crystal; space group; system; theory; electron work function [eV]
NiRh2ZnC; P4/mmm; (210) surface; ML-r²SCAN; 4.7